Machine-learning estimates (not first-principles results)

Y<sub>4</sub>Mg<sub>3</sub> [#166] / ML-r²SCAN / estimated electronic band gap 0.00 eV
La<sub>4</sub>Y<sub>3</sub>Co<sub>3</sub>Ni<sub>6</sub>S<sub>26</sub> [#156], (11-20) surface / ML-r²SCAN+rVV10 / surface energy σ 0.97 J/m²
Ir2HgPo3 [P-3m1] / ML-r²SCAN / G 21.2 GPa
Mo<sub>3</sub>Si/GaP (100) Schottky contact / ML-r²SCAN with HSE06 band edges (remark: this method failed a lab check) / Φ<sub>Bn</sub> 1.15 eV